Output of a DFT surrogate for possibly hypothetical materials (not simulated directly):

## Si0.125Ge0.875–Si0.875Ge0.125 heterointerface, (001) orientation, at the in-plane lattice constant of Si0.9375Ge0.0625
ML-HSE06+SOC results
remark: this method failed a lab check
valence band offset of Si0.125Ge0.875 with respect to Si0.875Ge0.125: 0.8 eV

## P3121 Te(10-10) on P-3m1 BaMg2P2(0001)
ML-r2SCAN+rVV10 with HSE06 band edges results
valence band offset of Te with respect to BaMg2P2: 0.4 eV

## corundum-structured Ga2O3(0001) with a Cu(111) overlayer
ML-r2SCAN+rVV10 with HSE06 band edges results
ΦBn: 2.0 eV

## a-SiO2/a-HfO2 (Mo oxide layer, 3.6×10¹⁴ cations cm⁻²)
ML-DFT-r2SCAN results
remark: a learned potential made the glass; this method failed a lab check; the HfO2 is largely crystalline
Vth shift: -0.25 V

## (103) tetragonal CuAu2AlTe4 surface (space group I-42m)
ML-DFT-r2SCAN results
work function Φ: 5.2 eV

## amorphous SiO2/HfO2 with an oxide layer of 50% Ac and 50% Sc
ML-DFT-r2SCAN results
remark: a learned potential made the glass; this method failed a lab check; the HfO2 is largely crystalline
Vth shift: -0.41 V

## Li2ZrO3 (space group C2/c), (001) surface, from the bulk band edges
ML-DFT-r2SCAN results
E_vac − E_VBM: 5.2 eV

## orthorhombic KBi2CuS4 (space group Cmc21), vanadium replacing Bi, in the growth limit that most favours this defect
ML-r2SCAN with HSE06 band edges results
remark: further charges may be stable
defect formation energy at mid-gap: 1.3 eV